Machine-learning estimates, not calculations

crystal	case	functional	remark	result
monoclinic HfO2	interstitial Hf atom and O occupying one Hf site side by side	estimated HSE06	shallow levels aren't counted	+1/0 ionization level above the VBM 3.18 eV
monoclinic ZrO2	Na on Zr's site next to interstitial Be	ML-estimated HSE06	shallow levels aren't counted	+2/+1 level relative to the VBM 0.27 eV